# Surrogate-model predictions

ML-HSE06 + SOC run on interface of In0.625Ga0.375As0.9375P0.0625 with AlxGa1−xSb (x = 0.6875) on a (001) InAs0.375P0.625 substrate (remark: this method failed a lab check) finished: hole barrier from the first layer into the second = -0.48 eV